Surrogate-model predictions

## CoSi2(110) grown on CuBS2(101)
ML-predicted r2SCAN+rVV10 results
remark: this method failed a lab check: work of separation
work of separation per unit area: 1.9 J/m2

## Sc(0001) on O-ended PdCoO2(0001) (delafossite structure)
ML-predicted r2SCAN+rVV10 results
remark: this method has passed no lab check, and failed one on pairs that react
interface separation energy: 6.6 J/m2

## Li3P(10-10) grown on Li3As(10-10)
ML-predicted r2SCAN+rVV10 results
work of separation per unit area: 1.3 J/m2

## KHgF3(100) grown on BaSnO3(100)
ML-predicted r2SCAN+rVV10 results
work of separation per unit area: 1.8 J/m2

## YRh2(111) grown on Mg(0001)
ML-predicted r2SCAN+rVV10 results
work of separation per unit area: 2.4 J/m2

## PrPt2(111) grown on monoclinic MoO2(010)
ML-predicted r2SCAN+rVV10 results
work of separation per unit area: 3.1 J/m2

## CuS(0001) grown on KBr(100)
ML-predicted r2SCAN+rVV10 results
remark: this method failed a lab check: work of separation
work of separation per unit area: 0.4 J/m2

## Fd-3m LaPt2(111) on P63/mmc Ti3AlC2(0001)
ML-predicted r2SCAN+rVV10 results
work of separation per unit area: 3.4 J/m2

## V3Si(110) grown on Ni3Si(110)
ML-predicted r2SCAN+rVV10 results
work of separation per unit area: 6.2 J/m2

## interface between Sc(0001) and LiAlO2(100)
ML-predicted r2SCAN+rVV10 results
remark: this method failed a lab check: a work of adhesion's change between two substrates
interface separation energy: 1 J/m2

## InTe(110) grown on SrBi2O4(100)
ML-predicted r2SCAN+rVV10 results
remark: this method failed a lab check: work of separation
work of separation per unit area: 0.3 J/m2

## Ta5N6(10-10) grown on Bi2TeO6(010)
ML-predicted r2SCAN+rVV10 results
remark: this method failed a lab check: work of separation
work of separation per unit area: 4.5 J/m2

## Fm-3m Pt(111) on Pm-3m Ti3AlC(111)
ML-predicted r2SCAN+rVV10 results
work of separation per unit area: 6 J/m2

## Na(110) grown on Ta3AlC2(0001)
ML-predicted r2SCAN+rVV10 results
work of separation per unit area: 1.4 J/m2

## P63/mmc Ti(0001) on Pm-3m HfIr3(100)
ML-predicted r2SCAN+rVV10 results
work of separation per unit area: 6.9 J/m2

## TiC(100) grown on Li3P(0001)
ML-predicted r2SCAN+rVV10 results
remark: this method failed a lab check: work of separation
work of separation per unit area: 0.7 J/m2

## CaWO4(112) grown on NiF2(100)
ML-predicted r2SCAN+rVV10 results
work of separation per unit area: 0.8 J/m2

## I4/mmm MoSi2(101) on P-6m2 WC(10-10)
ML-predicted r2SCAN+rVV10 results
work of separation per unit area: 3.8 J/m2

## Fm-3m Co2MnGe(110) on Pm-3m CsCl(110)
ML-predicted r2SCAN+rVV10 results
remark: this method failed a lab check: work of separation
work of separation per unit area: 0.7 J/m2

## Co2Si(100) grown on TeO2(110)
ML-predicted r2SCAN+rVV10 results
remark: this method failed a lab check: work of separation
work of separation per unit area: 1.9 J/m2

## Rb2SnCl6(110) grown on cubic CdS(110)
ML-predicted r2SCAN+rVV10 results
work of separation per unit area: 0.2 J/m2

## Fd-3m YIr2(100) on Pnma Ru2Si(010)
ML-predicted r2SCAN+rVV10 results
work of separation per unit area: 3.9 J/m2

## ZnTe(100) grown on KPrS2(10-14)
ML-predicted r2SCAN+rVV10 results
work of separation per unit area: 0.6 J/m2

## Ti2O(10-10) grown on W2C(010)
ML-predicted r2SCAN+rVV10 results
work of separation per unit area: 5.5 J/m2

## Au(100) grown on ZrOS(100)
ML-predicted r2SCAN+rVV10 results
remark: this method failed a lab check: work of separation
work of separation per unit area: 1.5 J/m2

## PtSb(10-10) grown on CdAs2(110)
ML-predicted r2SCAN+rVV10 results
remark: this method failed a lab check: work of separation
work of separation per unit area: 0.9 J/m2

## interface between TiAl(101) and TiC(001)
ML-predicted r2SCAN+rVV10 results
remark: this method has passed no lab check, and failed one on pairs that react
interface separation energy: 2.9 J/m2

## C2/m TiO(20-1) on P4/nmm AgLaOS(102)
ML-predicted r2SCAN+rVV10 results
remark: this method failed a lab check: work of separation
work of separation per unit area: 1.7 J/m2

## P-6m2 NbN(10-12) on Fm-3m Au(111)
ML-predicted r2SCAN+rVV10 results
work of separation per unit area: 3.5 J/m2

## NaLuS2(0001) grown on Ta3N5(001)
ML-predicted r2SCAN+rVV10 results
work of separation per unit area: 1 J/m2

## R-3m Ti5Al2C3(0001) on Pm-3m BaNbO3(100)
ML-predicted r2SCAN+rVV10 results
work of separation per unit area: 2.7 J/m2

## Hf3Ge2(110) grown on Zr2InN(10-10)
ML-predicted r2SCAN+rVV10 results
work of separation per unit area: 2.1 J/m2